Output of a DFT surrogate for real and hypothetical materials (not first-principles results)

With ML-r2SCAN+rVV10 with HSE06 band edges, we obtain for a fcc Pt(100) contact to olivine-type Ca₂GeO₄(101) (remark: this method failed a lab check) an electron barrier of 2.37 eV.
With ML-r2SCAN+rVV10 with HSE06 band edges, we obtain for a cubic MgAu(110) contact to orthorhombic SrCaGe(001) (remark: this method failed a lab check) an electron barrier of 0.60 eV.
Calculations on P-3m1 ZrTe2(0001) on Pnma BaCu2Se2(101) with ML-r2SCAN+rVV10 with HSE06 band edges (remark: this method failed a lab check) yield an electron barrier of 1.35 eV.
Calculations on an orthorhombic Ag₃Sn(100) contact to stannite Cu₂CdSnTe₄(101) with ML-r2SCAN+rVV10 with HSE06 band edges (remark: this method failed a lab check) yield an electron barrier of 0.19 eV.
With ML-r2SCAN+rVV10 with HSE06 band edges, we obtain for P4/mmm MnPt(001) on R-3m NaScO2(10-14) (remark: this method failed a lab check) an electron barrier of 1.83 eV.
With ML-r2SCAN+rVV10 with HSE06 band edges, we obtain for a tetragonal WSi₂(001) contact to GaSe(0001) [P6₃/mmc] (remark: this method failed a lab check) an electron barrier of 0.72 eV.
Calculations on a fcc Al(100) contact to rhombohedral RbErS₂(101̄4) with ML-r2SCAN+rVV10 with HSE06 band edges (remark: this method failed a lab check; 4f levels left out) yield an electron barrier of 0.91 eV.
With ML-r2SCAN+rVV10 with HSE06 band edges, we obtain for Fm-3m Cu(100) on Fm-3m CrN(100) (remark: this method failed a lab check) an electron barrier of 0.42 eV.
Calculations on Fm-3m Co(100) on C2/m Sb2AsS2(20-1) with ML-r2SCAN+rVV10 with HSE06 band edges (remark: this method failed a lab check) yield an electron barrier of 0.40 eV.
With ML-r2SCAN+rVV10 with HSE06 band edges, we obtain for an orthorhombic Y₃Ge₅(001) contact to orthorhombic Sb₂S₃(100) (remark: this method failed a lab check) an electron barrier of 0.46 eV.
With ML-r2SCAN+rVV10 with HSE06 band edges, we obtain for a CrB-type NiB(010) contact to rock-salt MgO(100) (remark: this method failed a lab check) an electron barrier of 3.89 eV.
Calculations on a TiSi₂(001) [Fddd] contact to perovskite LaRhO₃(001) with ML-r2SCAN+rVV10 with HSE06 band edges (remark: this method failed a lab check) yield an electron barrier of 0.80 eV.
Calculations on a C49 ZrSi₂(021) contact to triclinic HfZrO₄(110) [baddeleyite (110)], lattice match 3 with ML-r2SCAN+rVV10 with HSE06 band edges (remark: this method failed a lab check) yield an electron barrier of 1.35 eV.
Calculations on P6/mmm LaCu2(0001) on Pnma GeSe(100) with ML-r2SCAN+rVV10 with HSE06 band edges (remark: this method failed a lab check) yield an electron barrier of 0.38 eV.
With ML-r2SCAN+rVV10 with HSE06 band edges, we obtain for P63/mmc Pt2Si3(0001) on I-42d ZnCN2(100) (remark: this method failed a lab check) an electron barrier of 2.16 eV.
Calculations on Fm-3m TiC(100) on Pnma NdBO3(100) with ML-r2SCAN+rVV10 with HSE06 band edges (remark: this method failed a lab check; 4f levels left out) yield an electron barrier of 3.21 eV.
With ML-r2SCAN+rVV10 with HSE06 band edges, we obtain for I4/mcm Ta2Si(101) on Fm-3m SrO(100) (remark: this method failed a lab check) an electron barrier of 0.63 eV.
With ML-r2SCAN+rVV10 with HSE06 band edges, we obtain for I41md NbP(001) on Fm-3m RbBr(100) (remark: this method failed a lab check) an electron barrier of 0.48 eV.
With ML-r2SCAN+rVV10 with HSE06 band edges, we obtain for a rock-salt ThSe(100) contact to pyrochlore La₂Zr₂O₇(110) (remark: this method failed a lab check) an electron barrier of 0.91 eV.
With ML-r2SCAN+rVV10 with HSE06 band edges, we obtain for a hexagonal Ti₂AlC(0001) contact to tetragonal CdAs₂(100) (remark: this method failed a lab check) an electron barrier of 0.11 eV.
With ML-r2SCAN+rVV10 with HSE06 band edges, we obtain for a fcc Pd(111) contact to trigonal CaMg₂Sb₂(0001) (remark: this method failed a lab check) an electron barrier of 0.65 eV.
Calculations on a C40 TaGe₂(101̄0) contact to perovskite YScO₃(001) with ML-r2SCAN+rVV10 with HSE06 band edges (remark: this method failed a lab check) yield an electron barrier of 2.70 eV.
Calculations on a β′-NbRu(101) contact to tetragonal InGaP₂(100) [zincblende (110)] with ML-r2SCAN+rVV10 with HSE06 band edges (remark: this method failed a lab check) yield an electron barrier of 0.66 eV.
With ML-r2SCAN+rVV10 with HSE06 band edges, we obtain for a rhombohedral HgIn(011̄2) contact to hexagonal CdS(101̄0) (remark: this method failed a lab check) an electron barrier of 0.38 eV.